Surrogate-model predictions for possibly hypothetical materials (not first-principles results).

When Be4Mo2O9H2 (space group #36) is calculated with ML-r2SCAN, the absolute hydrostatic piezoelectric constant d_h is 2.49 pC/N. When SrB2O4 (space group R3c) is calculated with ML-r2SCAN, the absolute hydrostatic piezoelectric constant d_h is 0.79 pC/N. When Sr2ZnTiS5 (space group Cmc21) is calculated with ML-r2SCAN, the absolute hydrostatic piezoelectric constant d_h is 10.10 pC/N. When LiBRh4O8 (space group #4) is calculated with ML-r2SCAN, the absolute hydrostatic piezoelectric constant d_h is 0.50 pC/N.